Crystal  Symmetry  System  Theory  Result
CrTa₆MgC₂N₆  #36  (1 1 0)-oriented surface  an ML model of the study of adsorption in HSE06 (starting from r²SCAN's structures)  Cl adsorption energy (HSE06) -2.41 eV
MgRhAl3  Pnma  (103) surface  ML-r2SCAN  r²SCAN adsorption energy of H -0.48 eV
AlW  #65  (0 1 0)-oriented surface  an ML model of the study of adsorption in HSE06+D4 (starting from r²SCAN's structures)  HSE06-D4 adsorption energy of CO -1.71 eV
Au₃Ag  #139  (0 0 1)-oriented surface  ML-RPBE  E_ad of C using RPBE 4.32 eV
LaCoRhGa2  C2/m  (20-1) surface  ML-RPBE  OH adsorption energy using the revised PBE functional of Hammer, Hansen and Nørskov -1.15 eV
BaSrCu2S3  R3m  (11-20) surface  an ML model of the study of adsorption in HSE06 (starting from r²SCAN's structures)  H adsorption energy (HSE06) 0.73 eV
Zn₃Al₂  #139  (1 1 0)-oriented surface  ML-r2SCAN  r²SCAN adsorption energy of N -0.76 eV
Zr2Pd12P7  P-6  (12-31) surface  an ML model of the study of adsorption in HSE06 (starting from r²SCAN's structures)  OH adsorption energy (HSE06) -1.04 eV
Ge₆B  #15  (0 0 1)-oriented surface  ML-RPBE  E_ad of O using RPBE -0.02 eV
Sc₆TeSe₅  #187  (0001)-oriented surface  an ML model of the study of adsorption in HSE06 (starting from r²SCAN's structures)  CO adsorption energy (HSE06) -1.80 eV
GeS₂ (germanium disulfide)  #166  (011̄5)-oriented surface  ML-r2SCAN  r²SCAN adsorption energy of S 0.47 eV
TaSn₂MnO₈  #65  (1 0 0)-oriented surface  ML-r2SCAN  E_ads of CO (r2SCAN) -0.50 eV
Ga₇Cd₄Y₃  #71  (1 2 3)-oriented surface  an ML model of the study of adsorption in HSE06+D4 (starting from r²SCAN's structures)  HSE06-D4 adsorption energy of OH -1.36 eV
SnCaTe₂  #123  (0 0 1)-oriented surface  ML-r2SCAN  E_ads of H₂O (r2SCAN) -0.52 eV
Sn₂SrN₂  #62  (2 0 1)-oriented surface  ML-RPBE  E_ad of H using RPBE -0.45 eV
RuAg₂Mg  #225  (1 1 0)-oriented surface  an ML model of the study of adsorption in HSE06+D4 (starting from r²SCAN's structures)  ΔE_ads of H (HSE06-D4) -0.83 eV
Co₃Ir₂Ge  #164  (0001)-oriented surface  ML-RPBE  E_ad of O using RPBE 0.77 eV
Zr4MnV3W28Au12  Pnma  (010) surface  ML-RPBE  CO adsorption energy using the revised PBE functional of Hammer, Hansen and Nørskov -0.82 eV
IrOs₃Ru₂P₉  #189  (112̄0)-oriented surface  ML-RPBE  E_ad of O using RPBE 0.17 eV
Ba3ZrCu7Ru  P2/m  (20-3) surface  ML-BEEF-vdW, on RPBE's structures  BEEF-vdW adsorption energy of N₂ -0.80 eV
Au₃Cu₅Se  #63  (0 1 0)-oriented surface  an ML model of the study of adsorption in HSE06+D4 (starting from r²SCAN's structures)  ΔE_ads of H (HSE06-D4) 0.22 eV
ErRbP₂S₆  #44  (1 7 2)-oriented surface  ML-r2SCAN  r²SCAN adsorption energy of F 0.05 eV
Be₁₇Zr₂  #166  (0001)-oriented surface  ML-r2SCAN  r²SCAN adsorption energy of H -1.08 eV
Nb₆Zr₂₀HfN₂₇  #225  (1 0 0)-oriented surface  ML-RPBE  E_ad of H using RPBE -0.37 eV
Ba₂TeCl₂  #164  (101̄8)-oriented surface  ML-RPBE  E_ad of C using RPBE 4.80 eV
Ga₅CuPt₂  #123  (1 1 2)-oriented surface  ML-RPBE  E_ad of H using RPBE 0.10 eV
LaAs₂N₃  #11  (1 0 0)-oriented surface  ML-r2SCAN  E_ads of NH₃ (r2SCAN) -0.74 eV
MoBiMnAs  #189  (202̄1)-oriented surface  ML-r2SCAN  r²SCAN adsorption energy of H -0.56 eV
CuTh₂C₂  #139  (1 0 1)-oriented surface  ML-r2SCAN  E_ads of H₂O (r2SCAN) -1.00 eV
Sr₄GeO₃  #11  (1 0 3)-oriented surface  ML-RPBE  E_ad of H using RPBE -0.51 eV
Na3Y4AgSe4S4  Cm  (010) surface  an ML model of the study of adsorption in HSE06 (starting from r²SCAN's structures)  CO adsorption energy (HSE06) -0.53 eV
MnN₂Se₂  #12  (2 0 1̄)-oriented surface  ML-RPBE  CO adsorption energy using the revised PBE functional of Hammer, Hansen and Nørskov -0.11 eV